Machine-learning estimates, not calculations

## Pm-3m ZrRu(100) on P42/mnm Bi2MgO6(110)
surrogate r2SCAN+rVV10 results
remark: this method failed a lab check: work of separation
separation work: 8.95 J/m2

## Pm-3m NbRh3(110)/I4/mcm Hf2Ge(112)
surrogate r2SCAN+rVV10 results
separation work: 4.81 J/m2

## Fm-3m Th(100)/I4/mcm Cr5B3(001)
surrogate r2SCAN+rVV10 results
separation work: 3.64 J/m2

## Fd-3m HfMo2(100) on Pm-3m Sr3BiN(100)
surrogate r2SCAN+rVV10 results
remark: this method failed a lab check: work of separation
separation work: 2.06 J/m2